Q: What does ML-r2SCAN+rVV10 with HSE06 band edges give for the Cu3Au(111)–HfO2(101) (tetragonal zirconia structure) interface?
A: The n-type Schottky barrier height is 2.43 eV.

Task: estimate the ML-r2SCAN+rVV10 result for amorphous In2O3–Ga2O3–ZnO (67.6 mol% In2O3, 12.6 mol% Ga2O3, 19.8 mol% ZnO) (remark: a learned potential made the glass).
Answer: mass density 6.59 g cm⁻³

Task: estimate the ML-DFT-r2SCAN result for the Rh–Ga exchange defect in GaRh (#62) (charge: 0).
Answer: formation energy of a close antisite pair 2.33 eV

Q: What does ML-r2SCANh give for BaAl2S4 (Fddd)?
A: The static dielectric constant κ is 7.8.